Predictions of a model fitted to DFT (not simulated directly).

## amorphous 53.8Ta2O5-24.6GeO2-21.5HfO2 (mol%)
ML-r²SCAN results
remark: a learned potential made the glass
static dielectric constant: 15.9

## CuCl(OH) homobilayer
ML-r2SCAN+rVV10 results
remark: this method failed a lab check
work of separation W_sep: 0.449 J/m^2

## amorphous S72Ba28 oxynitride with 23% N
ML-r2SCAN+rVV10 results
remark: a learned potential made the glass
elastic modulus: 42.1 GPa

## SrAg2S2 (I41/amd)
ML-HSE06 results
predicted electronic band gap: 3.00 eV

## Sc3Zr/a-HfO2, interfacial oxygen 2 nm⁻²
ML-r²SCAN results
remark: a learned potential made the glass
unrelaxed Wad: 4.23 J/m^2

## AuPd8V2 (C2/m)
ML-r²SCAN results
compression modulus: 178 GPa

## Co3Cu3Mg6TeZn3 (Cmcm)
ML-r²SCAN results
shear modulus: 38.9 GPa

## NaPrS2 (P4/mmm), interstitial Pr, in the growth that favours it most
ML-r2SCAN+rVV10 with HSE06 band edges results
remark: further charges may be stable
formation energy for EF in the middle of the band gap: 0.43 eV

## film of orthorhombic SiSe2(010) on cubic La2Hf2O7(110)
ML-r2SCAN+rVV10 with HSE06 band edges results
ΔEv (SiSe2 relative to La2Hf2O7): 0.27 eV

## amorphous 69SiO2-14.9La2O3-16.1TiO2 (mol%)
ML-r2SCAN+rVV10 results
remark: a learned potential made the glass
elastic modulus: 73 GPa

## largely disordered MnNi/a-HfO2, interfacial oxygen 2 nm⁻²
ML-r²SCAN results
remark: a learned potential made the glass
unrelaxed Wad: 2.68 J/m^2

## strontium orthotellurate (R-3)
ML-r²SCAN results
optical dielectric constant: 3.22

## a-Zn0.9Hf0.1O0.67N0.29 on 1L-WS2
ML-r2SCAN with hybrid band edges results
remark: a learned potential made the glass; this method failed a lab check
ΔEc (Zn0.9Hf0.1O0.67N0.29 relative to WS2): 0.32 eV

## Hg2MgN4W (Pmn2_1)
ML-r²SCAN results
predicted electronic band gap: 1.09 eV

## amorphous 49.4SiO2-23.5B2O3-16TiO2-11.1HfO2 (mol%)
ML-r2SCAN+rVV10 results
remark: a learned potential made the glass
formation energy per atom: -2.92 eV atom⁻¹

## Li13GaAt2Br14 (Pbcn)
ML-PBEsol results
E_form: -1.36 eV atom⁻¹

## Mg4S5Zr (P6_3/mmc), vacancy on the Zr sublattice (V_{Zr})
ML-HSE06 results
remark: further charges may be stable
(-/0) level relative to the valence band maximum: 0.35 eV

## NbO4Ra2 (I4/mmm)
ML-r²SCAN results
compression modulus: 108 GPa

## CaxPb1−xHfO3 (x = 0.5)/PbHfO3 heterostructure, coherently strained to (001)-oriented YInO3
an ML model of a dielectric-dependent hybrid with spin–orbit coupling results
remark: this method failed a lab check
ΔEc (PbHfO3 relative to Ca0.5Pb0.5HfO3): -1.33 eV

## Ca2O2SrTe2Zn (P6_3mc)
ML-HSE06+D3 results
predicted electronic band gap: 2.96 eV

## B2KO6U (R-3)
ML-HSE06 results
predicted electronic band gap: 3.98 eV

## film of rhombohedral TlBiS2(0001) on orthorhombic MgTe2O5(010)
ML-r2SCAN+rVV10 with HSE06 band edges results
ΔEv (TlBiS2 relative to MgTe2O5): 2.09 eV

## orthorhombic PdSe2(001) with a rhombohedral PdCoO2(0001) overlayer
ML-r2SCAN+rVV10 results
remark: this method failed a lab check
W_sep: 2.56 J/m^2

## Th3P4-type As4Th3
ML-r2SCANh results
E_form: -1.61 eV atom⁻¹